{"compound": "CoGa₃/AlGaAs₂(110) contact", "method": "ML-r2SCAN meta-GGA", "interface energy [J/m²]": 1.0}
{"compound": "film of Ni(111) on B-terminated NbB₂(0001)", "method": "ML-r²SCAN+rVV10", "remark": "this method failed a lab check", "work of separation [J/m²]": 4.5}